Compound  Symmetry  System  Functional  Remark  Result
MoPt$_2$Ta  P4/mmm  -  ML-r2SCAN  -  free-carrier plasma frequency 5.6 eV
Ba0.5Sr0.5Zr0.25Sn0.75O3/SrSnO3 on PbSn0.5Ti0.5O3(001)  -  -  an ML model of a dielectric-dependent hybrid + SOC  this method failed a lab check  CBO (SrSnO$_3$ − Ba$_{0.5}$Sr$_{0.5}$Zr$_{0.25}$Sn$_{0.75}$O$_3$) -1.0 eV
CdZnTe2  R3m  Li on Cd's site  ML-HSE06  further charges may be stable  acceptor level (-/0) above E$_v$ 0.1 eV
YInO$_3$–BiLuO$_3$ heterointerface, strained to NdScO$_3$ (001)  -  -  an ML model of a dielectric-dependent hybrid + SOC  this method failed a lab check  VBO (YInO$_3$ − BiLuO$_3$) -0.9 eV
C$_{16}$H$_8$F$_2$N$_2$O$_2$  P2$_1$/c  -  ML-HSE06  -  electronic dielectric constant 3.1
In$_{0.5}$Ga$_{0.5}$As$_{0.9375}$Sb$_{0.0625}$–In$_{0.125}$Al$_{0.375}$Ga$_{0.5}$Sb heterointerface, strained to In$_{0.25}$Al$_{0.75}$Sb (001)  -  -  ML-HSE06 + SOC  this method failed a lab check  VBO (In$_{0.5}$Ga$_{0.5}$As$_{0.9375}$Sb$_{0.0625}$ − In$_{0.125}$Al$_{0.375}$Ga$_{0.5}$Sb) -0.1 eV
Sc$_2$TeV  P4/mmm  (110)-oriented surface  ML-r²SCAN+rVV10  -  vacuum work function 3.5 eV
C$_7$H$_{14}$ClN$_{10}$O$_6$Sm  P-1  O interstitial, at the defect's most favorable μ limit  ML-r²SCAN with HSE06 band edges  further charges may be stable  defect formation energy E^f for a mid-gap Fermi level 2.1 eV
BaCuScTe$_3$  Cmcm  -  ML-r2SCAN  without LO-TO splitting  highest Γ-point phonon frequency 209 cm⁻¹
BaO$_{12}$Sr$_3$Zr$_4$  Pm  neutral missing O atom, oxygen-rich environment  ML-r2SCAN  -  energy of formation 6.9 eV
B$_4$NbTa$_2$W  Amm2  (001)-oriented surface  ML-r2SCAN  -  surface energy σ 3.6 J/m2
Ga$_2$O$_3$  Cc  (010)-oriented surface, from the bulk band edges  ML-r2SCAN  -  ionization potential 8.7 eV
Ba2Al3AgGe4  P-4m2  Ag and Ge on each other's sites, charge: 0  ML-r2SCAN  -  close anti-site pair energy 0.0 eV
Ba$_2$Bi$_3$Pd  Pmm2  -  ML-r²SCAN+rVV10  -  estimated bandgap energy 0.0 eV
a-Hf$_{23}$Ti$_{10.3}$O$_{66.7}$  -  -  ML-r²SCAN with HSE06's shift  a learned potential made the glass; this method failed a lab check  estimated band gap energy by the Tauc method 4.3 eV
NbMo2Se6  Cmcm  -  ML-r2SCAN  -  estimated bandgap energy 0.0 eV